Surrogate-model predictions

{"compound": "WC(10-11) deposited on CoGe(001)", "method": "ML-estimated r²SCAN+rVV10", "work of separation [J/m^2]": 4.07}
{"compound": "Fm-3m LaTe(100) on Pm-3m LiTl(100)", "method": "ML-estimated r²SCAN+rVV10", "work of separation [J/m^2]": 0.91}
{"compound": "Nb(110) deposited on BP(100)", "method": "ML-estimated r²SCAN+rVV10", "remark": "this method failed a lab check: work of separation", "work of separation [J/m^2]": 4.08}
{"compound": "Pt(001) on BaF2(110) (fluorite structure)", "method": "ML-estimated r²SCAN+rVV10", "remark": "this method failed a lab check: a work of adhesion's change between two substrates", "work of separation [J/m^2]": 0.54}
{"compound": "KH(100) deposited on In4Se3(010)", "method": "ML-estimated r²SCAN+rVV10", "work of separation [J/m^2]": 0.3}
{"compound": "HfH2(101) deposited on Pd2B(010)", "method": "ML-estimated r²SCAN+rVV10", "work of separation [J/m^2]": 2.23}
{"compound": "Fm-3m LiI(110) on P-4m2 AlInAs2(112) [zincblende (110)]", "method": "ML-estimated r²SCAN+rVV10", "work of separation [J/m^2]": 0.64}
{"compound": "B6P(01-12) deposited on CuSbS2(001)", "method": "ML-estimated r²SCAN+rVV10", "work of separation [J/m^2]": 1.93}
{"compound": "P21/m Nb2Se3(10-1) on Immm K2PtS2(001)", "method": "ML-estimated r²SCAN+rVV10", "remark": "this method failed a lab check: work of separation", "work of separation [J/m^2]": 0.38}
{"compound": "ZrGe(001) deposited on ScB12(110)", "method": "ML-estimated r²SCAN+rVV10", "work of separation [J/m^2]": 2.8}
{"compound": "YGe(010) deposited on tetragonal BaTiO3(110)", "method": "ML-estimated r²SCAN+rVV10", "remark": "this method failed a lab check: work of separation", "work of separation [J/m^2]": 1.47}
{"compound": "I4/mcm Fe2B(001) on Fdd2 Y3Ge5(011)", "method": "ML-estimated r²SCAN+rVV10", "work of separation [J/m^2]": 3.05}
{"compound": "Ce(111) on Si-ended La2SiO5(010) (X1 oxyorthosilicate structure)", "method": "ML-estimated r²SCAN+rVV10", "remark": "this method failed a lab check: a work of adhesion's change between two substrates", "work of separation [J/m^2]": 1.28}
{"compound": "Ti(0001) coating on rhenium diboride-type ReB2(10−10)", "method": "ML-estimated r²SCAN+rVV10", "remark": "this method has passed no lab check, and failed one on pairs that react", "work of separation [J/m^2]": 5.96}
{"compound": "Fddd TiSi2(010) on Fd-3m ZnCr2O4(100)", "method": "ML-estimated r²SCAN+rVV10", "remark": "this method failed a lab check: work of separation", "work of separation [J/m^2]": 2.26}
{"compound": "Ag3Sn(100) deposited on HfTe2(0001)", "method": "ML-estimated r²SCAN+rVV10", "work of separation [J/m^2]": 0.55}
{"compound": "Ga(001) deposited on Ni2Si(101)", "method": "ML-estimated r²SCAN+rVV10", "work of separation [J/m^2]": 2.46}
{"compound": "R32 Ni3S2(10-11) on P-6m2 WN(0001)", "method": "ML-estimated r²SCAN+rVV10", "work of separation [J/m^2]": 3.45}
{"compound": "RuP2(101) deposited on CaS(100)", "method": "ML-estimated r²SCAN+rVV10", "work of separation [J/m^2]": 0.77}
{"compound": "Cu(111) deposited on NaTmS2(0001)", "method": "ML-estimated r²SCAN+rVV10", "remark": "this method failed a lab check: work of separation", "work of separation [J/m^2]": 0.42}
{"compound": "TbHg(111) deposited on CaF2(111)", "method": "ML-estimated r²SCAN+rVV10", "remark": "this method failed a lab check: work of separation", "work of separation [J/m^2]": 0.65}
{"compound": "VNi3(112) deposited on LaGa2(0001)", "method": "ML-estimated r²SCAN+rVV10", "work of separation [J/m^2]": 3.76}
{"compound": "Hf3Te2(001) deposited on Ir3Si4(100)", "method": "ML-estimated r²SCAN+rVV10", "work of separation [J/m^2]": 0.88}
{"compound": "NaN3(11-20) deposited on Cu2MgSiS4(010)", "method": "ML-estimated r²SCAN+rVV10", "work of separation [J/m^2]": 0.29}